Formula	Symmetry	System	Theory	Remark	Result
TlCuFe₂Se₂S₂	I4̄m2	(100) facet	an ML model of the study of adsorption in HSE06+D4 (starting from r2SCAN+rVV10's structures)	-	ΔE$_{ads}$(CO) at the HSE06-D4 level -0.61 eV
Sr$_{3}$Rh$_{2}$O$_{6}$	P6$_{3}$/mcm, #193	-	ML-r2SCAN meta-GGA	-	formation energy from the elements -2.08 eV atom⁻¹
TlBa$_{2}$YCu$_{2}$O$_{7}$	P4/mmm, #123	-	ML-HSE06 hybrid DFT	-	estimated band-gap energy 1.98 eV
amorphous Ti57Si29Y14 oxide	-	-	ML-r2SCAN+rVV10	a learned potential made the glass	ΔE$_{form}$ -3.28 eV atom⁻¹
Cd on BeTe(001)	-	-	ML-r2SCAN meta-GGA	-	interface energy per unit area 0.19 J m-2
Cs$_{2}$LiCoF$_{6}$	P$\bar{3}$1m, #162	-	ML-r2SCAN+U	without LO-TO splitting	top zone-centre optical mode 547 cm^-1
InMo$_{4}$S$_{8}$	F$\bar{4}$3m, #216	indium-on-sulfur antisite	ML-HSE06 hybrid DFT	further charges may be stable	trap level E$_{t}$ − E$_{v}$ (+/0) 0.79 eV
Sr$_{3}$Ca$_{3}$Al$_{2}$P$_{6}$	Cc, #9	calculated at 300 K	ML-r2SCAN meta-GGA	-	κ$_{L}$ (isotopically pure) 1.71 W/mK
(0001)-oriented Be$_{2}$NbN$_{3}$ surface	P$\bar{3}$m1, #164	-	ML-r2SCAN meta-GGA	-	specific surface energy 0.77 J m-2
Sb4O10	R3c	-	ML-r2SCAN+rVV10	-	effective mass of a hole (m*$_{h}$) 6.0 mₑ
CaY$_{2}$Be$_{2}$P$_{4}$ON$_{10}$	P$\bar{1}$, #2	-	ML-r2SCAN meta-GGA	-	electronic part of the relative permittivity (ε$_{el}$) 4.63
Y$_{4}$NiGe$_{4}$B$_{3}$Pd$_{3}$Rh$_{2}$	C2/m, #12	-	ML-r2SCAN meta-GGA	-	estimated band-gap energy 0.00 eV
MnCrZrO$_{7}$	P$\bar{3}$, #147	-	ML-r2SCAN+U	-	electron effective mass 4.1 mₑ
K$_{3}$GeAsF$_{12}$	P$\bar{3}$m1, #164	-	ML-r2SCAN0	-	estimated band-gap energy 7.63 eV
Fe3Sc on amorphous HfO2	-	-	ML-r2SCAN meta-GGA	a learned potential made the glass	rigid work of separation 3.42 J m-2
Na$_{2}$Bi$_{4}$O$_{7}$	C2/c, #15	substitutional tellurium impurity at the bismuth site	ML-HSE06 hybrid DFT	further charges may be stable	trap level E$_{t}$ − E$_{v}$ (+/0) 2.75 eV